Surrogate-model predictions

m-HfO2, Cr_i–C_O center / ML-predicted DFT-HSE06 / binding energy Eb for neutral pair from neutral constituents (isolated defects minus complex): 3.36 eV